rhombohedral Sb₂Te₂S in R3̄m, No. 166, native S interstitial, Δμ at the growth limit of lowest defect ΔHf by ML-r2SCAN+rVV10 with HSE06 band edges (remark: further charges may be stable) -> defect formation enthalpy with the Fermi energy at midgap 1.5 eV
tetragonal magnesium cadmium selenide (Mg₃CdSe₄) in I4̄2m, No. 121, I on the Se site by an ML model of the study of a defect (r2SCAN+rVV10, against HSE06's band edges) (remark: further charges may be stable) -> defect formation energy for a midgap Fermi level, minimized over the allowed atomic chemical potentials 0.3 eV
tetragonal magnesium cadmium telluride (MgCdTe₂) in P4̄m2, No. 115, Li on the Mg site by an ML model of the study of a defect (r2SCAN+rVV10, against HSE06's band edges, with one trapped carrier's self-interaction removed) (remark: further charges may be stable) -> defect formation energy for a midgap Fermi level, minimized over the allowed atomic chemical potentials 0.2 eV
monoclinic lithium boronitride, Co on the N site, Δμ at the growth limit of lowest defect ΔHf by ML-r2SCAN with HSE06 band edges (remark: further charges may be stable) -> defect formation enthalpy with the Fermi energy at midgap 2.6 eV
trigonal calcium metaantimonate in P3̄1m, No. 162, Ag interstitial by an ML model of the study of a defect (r2SCAN, against HSE06's band edges, with one trapped carrier's self-interaction removed) (remark: further charges may be stable) -> defect formation energy for a midgap Fermi level, minimized over the allowed atomic chemical potentials 1.6 eV
MgZn7O8 in Cm, Li on Zn's site, in the growth that favours it most by ML-r2SCAN with HSE06 band edges (remark: further charges may be stable) -> defect formation enthalpy with the Fermi energy at midgap 0.8 eV
orthorhombic barium yttrium copper telluride (BaYCuTe₃) in Cmcm, No. 63, Mg on the Y site, Δμ at the growth limit of lowest defect ΔHf by ML-r2SCAN+rVV10 with HSE06 band edges (remark: further charges may be stable) -> defect formation enthalpy with the Fermi energy at midgap 0.1 eV
triclinic yttrium beryllium iodide (Y₆BeI₁₂) in P1̄, No. 2, Al on the Be site, Δμ at the growth limit of lowest defect ΔHf by ML-r2SCAN with HSE06 band edges (remark: further charges may be stable) -> defect formation enthalpy with the Fermi energy at midgap 0.5 eV
tetragonal Sr₃GeO₅ in P4/ncc, No. 130, As on the Ge site, Δμ at the growth limit of lowest defect ΔHf by ML-r2SCAN with HSE06 band edges (remark: further charges may be stable) -> defect formation enthalpy with the Fermi energy at midgap 0.0 eV
SrB4Se7 in Pmn21, Se on B's site, in the growth that favours it most by ML-r2SCAN with HSE06 band edges (remark: further charges may be stable) -> defect formation enthalpy with the Fermi energy at midgap 2.6 eV
monoclinic RuPSe in P2₁/c, No. 14, P-site vacancy, Δμ at the growth limit of lowest defect ΔHf by ML-r2SCAN with HSE06 band edges (remark: further charges may be stable) -> defect formation enthalpy with the Fermi energy at midgap 2.1 eV
rhombohedral lithium tantalum niobium oxide (Li₄Ta₃NbO₁₂) in R3, No. 146, C on the O site, Δμ at the growth limit of lowest defect ΔHf by ML-r2SCAN with HSE06 band edges (remark: further charges may be stable) -> defect formation enthalpy with the Fermi energy at midgap 2.7 eV
Mn3Si3P10N5 in P-421c, S on P's site, in the growth that favours it most by ML-r2SCAN+rVV10 with HSE06 band edges (remark: further charges may be stable) -> defect formation enthalpy with the Fermi energy at midgap 1.3 eV
tetragonal copper aluminum selenide in I4̄2d, No. 122, Al-site vacancy, Δμ at the growth limit of lowest defect ΔHf by ML-r2SCAN with HSE06 band edges (remark: further charges may be stable) -> defect formation enthalpy with the Fermi energy at midgap 0.9 eV
triclinic SrAl₂(P₂O₇)₂ in P1̄, No. 2, O-site vacancy, Δμ at the growth limit of lowest defect ΔHf by ML-r2SCAN with HSE06 band edges (remark: further charges may be stable) -> defect formation enthalpy with the Fermi energy at midgap 1.6 eV
rhombohedral potassium lanthanum telluride (KLaTe₂) in R3̄m, No. 166, Zr on the K site, Δμ at the growth limit of lowest defect ΔHf by ML-r2SCAN+rVV10 with HSE06 band edges (remark: further charges may be stable) -> defect formation enthalpy with the Fermi energy at midgap -0.1 eV
tetragonal thallium actinium plutonium sulfide (Tl₃Ac₂PuS₆) in I4₁/amd, No. 141, N on the S site, Δμ at the growth limit of lowest defect ΔHf by ML-r2SCAN with HSE06 band edges (remark: further charges may be stable) -> defect formation enthalpy with the Fermi energy at midgap 2.2 eV
orthorhombic indium orthotantalate in Pbcn, No. 60, Ta-site vacancy, Δμ at the growth limit of lowest defect ΔHf by ML-r2SCAN with HSE06 band edges (remark: further charges may be stable) -> defect formation enthalpy with the Fermi energy at midgap 7.2 eV
tetragonal copper indium aluminum selenide (Cu₂InAlSe₄) in I4̄2m, No. 121, native Se interstitial, Δμ at the growth limit of lowest defect ΔHf by ML-r2SCAN with HSE06 band edges (remark: further charges may be stable) -> defect formation enthalpy with the Fermi energy at midgap 2.2 eV
tetragonal dithallium tritelluride in I4₁/amd, No. 141, Tl-site vacancy, Δμ at the growth limit of lowest defect ΔHf by ML-r2SCAN with HSE06 band edges (remark: further charges may be stable) -> defect formation enthalpy with the Fermi energy at midgap 0.1 eV
Sr3In2P4 in Pnnm, Li on Sr's site, in the growth that favours it most by ML-r2SCAN+rVV10 with HSE06 band edges (remark: further charges may be stable) -> defect formation enthalpy with the Fermi energy at midgap 1.0 eV
tetragonal lithium uranium nitride (Li₃UN₃) in I4mm, No. 107, Ga on the U site by an ML model of the study of a defect (r2SCAN, against HSE06's band edges, with one trapped carrier's self-interaction removed) (remark: further charges may be stable) -> defect formation energy for a midgap Fermi level, minimized over the allowed atomic chemical potentials 3.1 eV
h-yttrium indate, Ho on the Y site, Δμ at the growth limit of lowest defect ΔHf by ML-r2SCAN with HSE06 band edges (remark: further charges may be stable) -> defect formation enthalpy with the Fermi energy at midgap 0.2 eV
hexagonal potassium barium lanthanum fluoride (KBaLaF₆) in P6̄, No. 174, La-site vacancy, Δμ at the growth limit of lowest defect ΔHf by ML-r2SCAN with HSE06 band edges (remark: further charges may be stable) -> defect formation enthalpy with the Fermi energy at midgap -0.7 eV
rhombohedral Mg₄Se₃S in R3m, No. 160, C on the Se site by an ML model of the study of a defect (r2SCAN+rVV10, against HSE06's band edges, with one trapped carrier's self-interaction removed) (remark: further charges may be stable) -> defect formation energy for a midgap Fermi level, minimized over the allowed atomic chemical potentials 3.6 eV
orthorhombic magnesium tellurite molybdate in P2₁2₁2, No. 18, P on the O site, Δμ at the growth limit of lowest defect ΔHf by ML-r2SCAN+rVV10 with HSE06 band edges (remark: further charges may be stable) -> defect formation enthalpy with the Fermi energy at midgap 5.8 eV
hexagonal magnesium dicarbide in P6̄m2, No. 187, H interstitial by an ML model of the study of a defect (r2SCAN, against HSE06's band edges) (remark: further charges may be stable) -> defect formation energy for a midgap Fermi level, minimized over the allowed atomic chemical potentials 0.9 eV
SrAuSnF7 in Pma2, Zr on Au's site, in the growth that favours it most by ML-r2SCAN with HSE06 band edges (remark: further charges may be stable) -> defect formation enthalpy with the Fermi energy at midgap 3.3 eV
GdTaO4 in P2/c, V on Ta's site by an ML model of the study of a defect (r2SCAN, against HSE06's band edges) (remark: further charges may be stable) -> defect formation energy for a midgap Fermi level, minimized over the allowed atomic chemical potentials 0.5 eV
monoclinic magnesium manganese cobalt selenide (Mg₂MnCoSe₄) in Cc, No. 9, H interstitial by an ML model of the study of a defect (r2SCAN+rVV10, against HSE06's band edges) (remark: further charges may be stable) -> defect formation energy for a midgap Fermi level, minimized over the allowed atomic chemical potentials 1.6 eV
orthorhombic GeSi₂ in Imma, No. 74, Se on the Ge site by an ML model of the study of a defect (r2SCAN, against HSE06's band edges) (remark: further charges may be stable) -> defect formation energy for a midgap Fermi level, minimized over the allowed atomic chemical potentials 1.9 eV
rhombohedral lanthanum gallium oxide in R3̄c, No. 167, H interstitial, Δμ at the growth limit of lowest defect ΔHf by ML-r2SCAN with HSE06 band edges (remark: further charges may be stable) -> defect formation enthalpy with the Fermi energy at midgap 1.5 eV